Crystal & Functional & Remark & Work of separation [J/m²] \\
\hline
Bi(01-12) (R-3m) with a SrMg(110) (Pm-3m) overlayer & ML-r²SCAN+rVV10 & this method failed a lab check & 1.27 \\
Pm-3m YPd3(100) on F-43m CdSe(110), fit 3 & ML-r²SCAN+rVV10 & this method failed a lab check & 1.70 \\
Sn(110) (I41/amd) with a HgF2(110) (Fm-3m) overlayer & ML-r²SCAN+rVV10 & this method failed a lab check & 1.90 \\
CsPbCl3(100) (Pm-3m) with a Ti2AlC(0001) (P63/mmc) overlayer & ML-r²SCAN+rVV10 & this method failed a lab check & 2.30 \\
MgB7(010) (Imma) with a HfTe3(001) (P21/m) overlayer & ML-r²SCAN+rVV10 & this method failed a lab check & 1.21 \\
GeTe(110) (Fm-3m) with a NaMgF3(001) (Pnma) overlayer & ML-r²SCAN+rVV10 & this method failed a lab check & 0.31 \\
MgTe(10-10) (P63mc) with a ZnGeP2(110) (I-42d) overlayer & ML-r²SCAN+rVV10 & this method failed a lab check & 0.52 \\
R-3c InF3(01-12) on Pmn21 Te2SO7(010) & ML-r²SCAN+rVV10 & this method failed a lab check & 0.35 \\
Ag2ZnSiO4(010) (Pc) with a ZrO2(001) (P42/nmc) overlayer & ML-r²SCAN+rVV10 & this method failed a lab check & 1.34 \\
Pd(111) (Fm-3m) with a Pd(111) (Fm-3m) overlayer, coincidence cell 4 & ML-r²SCAN+rVV10 & this method failed a lab check & 3.96 \\
K2SiF6(111) (Fm-3m) with a CaZn2As2(0001) (P-3m1) overlayer & ML-r²SCAN+rVV10 & this method failed a lab check & 0.25 \\
Pm-3m CsHgF3(100) on P-43m Cu3NbSe4(100) & ML-r²SCAN+rVV10 & this method failed a lab check & 1.00 \\